Machine-learning estimates, not calculations

Compound & Space group & Case & Method & Remark & Transition level (+3/+1) above E_v [eV] \\
\hline
monoclinic hafnia & P2_1/c & complex formed by substitutional Ta on the Hf site and the Be interstitial (Ta_Hf–Be_i) & estimated hybrid DFT (HSE06) & shallow levels aren't counted & 3.97 \\